| crystal | space group | case | method | remark | result |
|---|---|---|---|---|---|
| Pt-Sn compound Pt2Sn | P4/nmm | - | ML-r2SCAN meta-GGA | - | plasma energy ħω_p 3.41 eV |
| As(0001) contact to KDyS2(10-14) | - | - | ML-r2SCAN+rVV10 with HSE06 band edges | this method failed a lab check; 4f levels left out | ΦBn 1.89 eV |
| 1L-SnSe2 on a Mg(10-10) electrode | - | - | ML-r2SCAN+rVV10 | - | unrelaxed work of separation W_sep 5.85 J/m² |
| amorphous Ag16Te84 | - | - | ML-r2SCAN+rVV10 | a learned potential made the glass | density 6.40 g/cm³ |
| Ba(110) on NaCl(001) (rock salt structure) | - | - | ML-r2SCAN+rVV10 with HSE06 band edges | - | ΦBn 0.87 eV |
| amorphous SiO2/HfO2 with an oxide layer of 75% Li and 25% Sc | - | - | ML-r2SCAN meta-GGA | a learned potential made the glass; this method failed a lab check; the HfO2 is largely crystalline | Vth change -0.715 V |
| rubidium potassium cadmium arsenide (Rb2K2CdAs2) | R-3m | - | ML-r2SCAN+rVV10 | - | G 6.0 GPa |
| Y2Pt4SnSi3 | P-4m2 | (112) surface | ML-RPBE | - | E_ads(H) from RPBE -0.24 eV |
| Sc-V-In compound Sc6VIn | P-31m | single In ↔ Sc site swap, charge: 0 | ML-r2SCAN meta-GGA | - | site-exchange energy for two neighboring atoms 0.93 eV |
| ScNiSi on top of Ge(111) | - | - | ML-r2SCAN meta-GGA | - | energy per unit interface area 0.44 J/m² |
| Ca-Ni-Au compound Ca2Ni2Au | Immm | - | ML-r2SCAN meta-GGA | - | incompressibility 75 GPa |
| Ti4Nd5Si3C2 | P6_3/mcm | - | ML-r2SCAN meta-GGA | - | bulk resistivity at room temperature 180 μΩ-cm |
| Y3GaO6 | Cmc21 | interstitial O | ML-r2SCAN with HSE06 band edges | further charges may be stable | acceptor level (0/-1) above Ev 2.34 eV |
| Bi2K8Po | Immm | v_{Po}^{0}, polonium-rich environment | ML-r2SCAN+rVV10 | - | energy of formation 3.33 eV |
| amorphous Fe76Co16Y8 | - | - | ML-r2SCAN meta-GGA | a learned potential made the glass | density 7.36 g/cm³ |
| HfRh on Cd2SeTe(001) | - | - | ML-r2SCAN meta-GGA | - | energy per unit interface area 0.20 J/m² |
| Ga4SiS8 | R-3c | - | ML-r2SCAN+rVV10 | - | estimated band gap Eg 0.64 eV |
| CoAl(110) on TaB(111) (CrB structure) | - | - | ML-r2SCAN+rVV10 | this method failed a lab check | reversible work per unit area to separate the interface into two free surfaces 4.26 J/m² |
| HfOs on top of O-terminated diamond(001) | - | - | ML-r2SCAN meta-GGA | - | energy per unit interface area -4.78 J/m² |
| Np2H2SeS | P-3m1 | - | ML-r2SCAN meta-GGA | - | valence-band hole effective mass 5.0 m0 |
| iron cobalt silicide (FeCo4Si) | Cmme | (0 1 0) facet | ML-r2SCAN meta-GGA | - | E_vac − EF 4.77 eV |
| melt-quenched amorphous Zr0.84Ga0.16O1.92 | - | - | ML-r2SCAN+rVV10 | a learned potential made the glass | modulus of elasticity 137 GPa |
| Nb-Rh-Sn compound NbRh3Sn2 | Imma | (1 2 1) facet | ML-r2SCAN meta-GGA | - | E_vac − EF 4.51 eV |
| lanthanum rhodium boride (LaRh6B2) | P4/mmm | (1 1 2) facet | an ML model of the study of adsorption in HSE06+D4 (starting from r2SCAN's structures) | - | E_ads(C) from HSE06+D4 1.18 eV |